Surrogate-model predictions

At the ML-estimated r2SCAN+rVV10 level, Pm-3m ZrIr3(111) on Fm-3m Pt(111) shows a work of separation of 5.23 J/m². According to ML-estimated r2SCAN+rVV10, C2/c BiO2(100) on Fm-3m K2Te(110) has a work of separation of 0.85 J/m². At the ML-estimated r2SCAN+rVV10 level, ZrS2(0001) on top of AlN(0001)A shows a work of separation of 1.37 J/m². At the ML-estimated r2SCAN+rVV10 level, P21/c Ca3WO6(10-1) on F-43m SiGe(110) shows a work of separation of 1.79 J/m².